Estimates, from a fitted model

# ML-estimated ε_0
CoAlO3, 10.8
Sn0.4Pb0.6Se, 287
FeCeO3, 28.3
LaSrClO2, 15.8
ErBa4B3O10, 11.6
AgTa0.46Nb0.54O3, 402
W2GaTlO8, 10.9
Na3Mn2F7, 7.4
IrErTiO6, 22.8
MgLi3P2HO8, 6.8
Ba2Ti(RuO4)2, 32.6
Co0.96Ca0.04Sb2F12, 4.69
Lu3YH12, 17.8
Ba2YbNb0.95Ta0.05Ce0.016O6.032 (space group Fm-3m, #225), 34.9
RuMgO3, 16.2
InSeN3, 11.5
NiCd4Ta4O15, 24.5
Cd0.4Ca0.6O, 14.5
Nb4Sr3Ba2O15, 56
Bi6SnMgSm2O15, 42.0
SrIr2H4O2, 14.6
EuH3Ba3O6, 15.8
Zr0.92Sn0.08O2, 25.7
V9ErNa4Ba2O28, 9.0